README: all listed values are machine-learned estimates of what the stated method would give and should not be cited as calculations or measurements. Some random noise has been added.

For reference, the estimated r2SCAN minimum segregation energy (interface minus semiconductor interior, at the most favourable site) for interstitial W sitting between the Sb film and the Ge(001) surface (remark: an idealized interface) is about -1.7 eV.
In the estimated r2SCAN description of an interstitial Ru atom at the boundary between Si(111) and a film of Pt2Ge (Fe2P type) (remark: an idealized interface), the interfacial segregation energy is -1.5 eV.
Going by estimated r2SCAN, the interfacial segregation energy for the N interstitial where IrGe (MnP type) meets SiGe(110) (remark: an idealized interface) should be -1.2 eV.
The estimated r2SCAN best-site segregation energy for Cr3Si (A15) on Si(110) with the Pd interstitial at the interface (remark: an idealized interface) is -1.8 eV.
We report the estimated r2SCAN segregation energy for the ErAu (relaxed from COD 1510124)/SiGe(110) interface with interstitial Pd (remark: an idealized interface) as about -2.3 eV.
In this work, the minimum segregation energy (interface minus semiconductor interior, at the most favourable site) for a single Sb atom replacing Ge sitting between the CaGe film and the Ge(110) surface (remark: an idealized interface) at the estimated r2SCAN level is -1.2 eV.
For a system consisting of one Al atom in an interstitial position at the interface of Si(001) with an overlayer of amorphous Al2Mg2O5 (remark: an idealized interface; a learned potential made the glass), the estimated r2SCAN bulk-to-interface segregation energy is -2.1 eV.
The estimated r2SCAN functional places the dopant segregation energy (best interface site relative to the semiconductor interior, negative if the interface is preferred) for a single In atom replacing Si at the junction of IrSi and SiGe(110) (remark: an idealized interface) at -0.6 eV.
Next is P on a host lattice site at the Si(001) face beneath a layer of Y2Au (relaxed from COD 2018284) (remark: an idealized interface), where estimated r2SCAN puts the segregation energy (final minus initial energy as the dopant leaves the semiconductor interior for the best interface site) at about -1.34 eV.
Going by estimated r2SCAN, the segregation energy (energy change on moving the dopant from inside the semiconductor to its most stable interface site) for a single Ge atom replacing Si located at the Si(110)/Y boundary (remark: an idealized interface) should be -0.2 eV.
For interstitial Pd sitting between the Sr film and the Ge(001) surface (remark: an idealized interface), the interface segregation energy expected from estimated r2SCAN is about -2.56 eV.
Within estimated r2SCAN, the segregation energy for Sc at an interstitial site at the boundary between SiGe(001) and a film of amorphous Ti0.6Zn0.4O1.6 (remark: an idealized interface; a learned potential made the glass) comes to about -4.93 eV.
As for an interface between HfRh (relaxed from COD 1522742) and Si(111) containing the Al-on-Si substitution (remark: an idealized interface), the interfacial dopant segregation energy with estimated r2SCAN comes out at about -1.6 eV.
The interface segregation energy (referenced to the dopant inside the semiconductor, negative if the best interface site attracts it) for an extra Ag atom between lattice sites at the junction of Cd and Ge(001) (remark: an idealized interface), according to estimated r2SCAN, is -1.99 eV.
The estimated r2SCAN data give the interfacial dopant segregation energy for In substituting for Si at the buried interface of Zr2Cu (relaxed from COD 1524981)-covered Si(111) (remark: an idealized interface) as -1.5 eV.
With estimated r2SCAN, the segregation energy (final minus initial energy as the dopant leaves the semiconductor interior for the best interface site) for the ErSb/Si(110) heterointerface hosting substitutional Ga on the Si site (remark: an idealized interface) is -0.8 eV.
